Estimates for ideal, clean interfaces

We ran ML-predicted r2SCAN+rVV10 on I-42d CuBSe2(101) on P-4m2 InGaP2(112) [zincblende (110)] and found that its interfacial work of separation is 1 J m⁻².